{"formula": "Hf2ZrBiB4", "sg": "P-6m2", "xc": "ML-DFT (r2SCAN)", "heat of formation [eV/atom]": -0.8}
{"formula": "LiB(TeO3)2", "sg": "R3", "xc": "ML-HSE06+D3", "heat of formation [eV/atom]": -1.5}
{"formula": "C12H13N5O5", "sg": "P21", "xc": "ML-r2SCAN+rVV10", "heat of formation [eV/atom]": -0.2}
{"formula": "Li6Ac2Mg6Al3Ga4N15", "sg": "P2_1", "xc": "ML-r2SCAN+rVV10", "heat of formation [eV/atom]": -1.0}
{"formula": "HfFeCu2", "sg": "Fm-3m", "xc": "ML-DFT (r2SCAN)", "heat of formation [eV/atom]": 0.0}
{"formula": "Si3Sn3H8", "sg": "P-3m1", "xc": "ML-DFT (r2SCAN)", "heat of formation [eV/atom]": 0.1}
{"formula": "Ba6Li2In", "sg": "Immm", "xc": "ML-DFT (r2SCAN)", "heat of formation [eV/atom]": -0.1}
{"formula": "ScZr2Pt2", "sg": "I4/mmm", "xc": "ML-DFT (PBEsol)", "heat of formation [eV/atom]": -0.9}